Estimates for ideal, clean interfaces

HfN (110) with a Pt (111) overlayer by surrogate r²SCAN+rVV10 (remark: this method has passed no lab check, and failed one on pairs that react) => work of separation 4.37 J m-2
TaIr3 (111)/SrHg (111) by surrogate r²SCAN+rVV10 => work of separation 2.59 J m-2
ZrW2 (111)/Pd3Sn (111) by surrogate r²SCAN+rVV10 => work of separation 4.27 J m-2
Pt(111) on TiSi2(010) (C54 structure) by surrogate r²SCAN+rVV10 (remark: this method has passed no lab check, and failed one on pairs that react) => work of separation 4.19 J m-2
Pbam Ti9Se2(010) on P21/c HfO2(11-1) by surrogate r²SCAN+rVV10 (remark: this method failed a lab check: work of separation) => work of separation 2.03 J m-2
ScAl3 (111)/B (10-11) by surrogate r²SCAN+rVV10 (remark: this method failed a lab check: work of separation) => work of separation 3.13 J m-2
V2C (111) with a TiN (001) overlayer by surrogate r²SCAN+rVV10 (remark: this method has passed no lab check, and failed one on pairs that react) => work of separation 3.03 J m-2
HfH2 (101)/InOF (011) by surrogate r²SCAN+rVV10 (remark: this method failed a lab check: work of separation) => work of separation 1.71 J m-2
CaCl2 (100)/BaMoO4 (001) by surrogate r²SCAN+rVV10 => work of separation 0.51 J m-2
GaAs (100)/PrN (100) by surrogate r²SCAN+rVV10 => work of separation 1.1 J m-2
Ag3Sn (001)/Mg2SiO4 (100) by surrogate r²SCAN+rVV10 (remark: this method failed a lab check: work of separation) => work of separation 0.87 J m-2
Pm-3m YPd3(110) on P4/mcc NbTe4(100) by surrogate r²SCAN+rVV10 => work of separation 1.77 J m-2